These calculated values have been blurred a little, so none is exact

GaN, Mn(i)^+2, wurtzite, unpaired electrons: 5 by approximate r2SCAN -> migration enthalpy (within the (0 0 1) plane) 1.58 eV
low quartz (SiO2), empty O lattice site directly beside a vacant Si site by approximate HSE06 (remark: a lower state of v_O–v_Si(+2) may be missing; v_O–v_Si(+2) may not be converged) -> E(+2/0) − E_VBM 0.98 eV
Si3N4 [P63/m], 0 state of Pt on interstitial sites, β-phase by approximate HSE06 -> long-range migration barrier (along [0 0 1]) 0.32 eV
α-Al2O3, F_O-H_i complex by approximate HSE06 (remark: a lower state of F_O–H_i(+3) may be missing) -> ε(+3/+2) referenced to the valence band edge -0.13 eV
Ga2O3 [C2/m], Ge_Ga–V_Ga complex, q = -2, β-phase by approximate r2SCAN -> kinetic barrier to long-range diffusion (along [0 1 0]) 3.22 eV
zinc-blende AlAs, Zn interstitial carrying total charge 0 by approximate HSE06 -> migration energy (in all three dimensions) 1.21 eV
hafnon (HfSiO4), Hf monovacancy paired with P substituting for Si at nearest-neighbour distance by approximate HSE06 (remark: the host may rearrange around P_Si–v_Hf(+2); the host may rearrange around P_Si–v_Hf(+1); P_Si–v_Hf can rearrange into a lower defect) -> transition level above valence band (+2/+1) 0.82 eV
4H-SiC, one F atom in place of a host C atom immediately neighbouring a single N atom replacing C by approximate HSE06 -> ε(0/-1) above the valence band maximum 3.5 eV
wurtzite ZnO [P63mc], Mg on the Zn sublattice with the Mg_Zn substitutional defect as its nearest neighbour by approximate HSE06 -> pair binding energy for a Fermi level at mid-gap -0.37 eV
h-BN [P63/mmc], nearest-neighbor pair of oxygen at a nitrogen site and a carbon atom occupying a boron site by approximate HSE06 -> energy lowering upon pairing, C_B(-1) + O_N(0) → C_B–O_N(-1) 1.81 eV
tetragonal SrTiO3, La on Sr's site next to a vacancy of Ti by approximate HSE06 (remark: sensitive to the host's soft mode; the perfect host can distort, which the reference lacks; La_Sr–v_Ti can rearrange into a lower defect; v_Ti can rearrange into a lower defect) -> energy gain upon La_Sr(+1) + v_Ti(-4) → La_Sr–v_Ti(-3) -0.5 eV
diamond cubic Si [Fd-3m], nearest-neighbor pair of tellurium at a silicon site and an aluminum atom occupying a silicon site by approximate HSE06 -> binding energy for Al_Si(-1) + Te_Si(+2) → Al_Si–Te_Si(+1) 0.95 eV
rutile GeO2, substitutional Al on the Ge site in the first coordination shell of Si occupying one Ge site by approximate HSE06 -> 0/-1 level relative to the VBM 0.65 eV
WSe2 [P63/mmc], Ga on interstitial sites carrying total charge +1, bulk 2H by approximate HSE06 (remark: r2SCAN's barrier changed by -0.13 eV from the smaller supercell to the larger, so it may not be converged in the cell's size) -> diffusion barrier (within the (0 0 1) plane) 1.56 eV
baddeleyite-type HfO2, Sn at a Hf site next to a V_Hf vacancy by approximate HSE06 (remark: the host may rearrange around Sn_Hf–v_Hf(0); Sn_Hf–v_Hf can rearrange into a lower defect; the host may rearrange around v_Hf(0)) -> binding energy in the neutral charge state -0.98 eV
WS2 [P63/mmc], Ta in interstitial configuration [0], bulk 2H, unpaired electrons: 5 by approximate HSE06 (remark: If the spin changes on the way, to 1 unpaired electrons, the barrier in r2SCAN could be as low as 1.19 eV; If the spin changes on the way, to 1 unpaired electrons, the barrier in HSE06 could be as low as 1.63 eV; If the spin changes on the way, to 3 unpaired electrons, the barrier in r2SCAN could be as low as 1.25 eV; If the spin changes on the way, to 3 unpaired electrons, the barrier in HSE06 could be as low as 1.65 eV) -> migration energy (within the (0 0 1) plane) 2.15 eV
monoclinic ZrO2 [P21/c], Cl_O-Hf_Zr pair by approximate HSE06 (remark: Cl_O–Hf_Zr(+3) has rearranged away from the named sites; the host may rearrange around Cl_O–Hf_Zr(+3); the host may rearrange around Cl_O(+3)) -> pair binding energy at total charge +3 -0.11 eV
BeO [P63mc], migration of interstitial Ta, wurtzite, charge +2, unpaired electrons: 1 by approximate HSE06 -> rate-limiting migration barrier (within the (0 0 1) plane) 1.74 eV
Ta [Im-3m], magnesium migration by the vacancy mechanism, bcc, on Ta's site, paired with a vacancy of Ta by approximate r2SCAN -> migration barrier (in all three dimensions) 1.09 eV
La2O3 [P-3m1], migration of interstitial indium, hexagonal, charge +3 by approximate r2SCAN (remark: The lowest form's or the saddle's largest moves, in the smaller cell and then in HSE06, add up to over 0.8 Å, so HSE06's value is less sure) -> migration barrier (within the (0 0 1) plane) 1.29 eV
MgO, Zn_Mg bound to a nearest-neighbour Mg vacancy with charge -2, rock-salt by approximate HSE06 (remark: 1 of the search's elastic bands or relaxations gave no result, which could hide a lower path) -> migration barrier (in all three dimensions) 1.9 eV
Si2N2O [Cmc21], Ag on interstitial sites, q = +1, orthorhombic by approximate r2SCAN -> migration barrier (along [0 0 1]) 0.48 eV
rutile TiO2 [P42/mnm], vacancy on the O site paired with a V_Ti vacancy by approximate HSE06 (remark: sensitive to the host's soft mode; the host may rearrange around v_O–v_Ti(0); the host may rearrange around v_Ti(0)) -> binding energy with pair and constituents neutral 4.66 eV
rock-salt TaC, mobile interstitial O by approximate r2SCAN -> migration barrier (in all three dimensions) 1.15 eV
Hf0.5Zr0.5O2 in hafnia's polar orthorhombic form, with Hf and Zr in alternate (001) planes, one La atom in place of a host Zr atom in the first coordination shell of the Y_Hf substitutional defect by approximate HSE06 (remark: the host may rearrange around La_Zr–Y_Hf(+1)) -> (+1/0) level measured from the valence band maximum 0.63 eV
C [Fd-3m], Al_C-Al_C complex by approximate HSE06 -> transition level for 0/-1 relative to the VBM 4.15 eV
Cu2O, Mo on interstitial sites in charge state +2, cuprite by approximate HSE06 (remark: The search reached its limit of time before it had tried every likely hop, so a lower path is likelier than usual) -> migration barrier (in all three dimensions) 0.86 eV
bixbyite In2O3, substitutional zinc on the indium sublattice by approximate HSE06 (remark: the host may rearrange around Zn_In(+1)) -> transition level above valence band (+1/0) 0.55 eV
diamond-cubic Ge [Fd-3m], substitutional Al on the Ge sublattice beside substitutional Al on the Ge sublattice by approximate HSE06 (remark: Al_Ge–Al_Ge(0) may not be converged) -> binding energy (positive if they attract) (between neutral defects) -0.63 eV